IrO2Se6 [C2/c] was studied in ML-r²SCAN+rVV10, where its ρλ product along the least favorable axis equals 206 ×10⁻¹⁶ Ω m².
P10H12Cl4CuN2 [P-1] was studied in ML-r²SCAN+rVV10, where its density of states effective mass for electrons equals 9 m_e.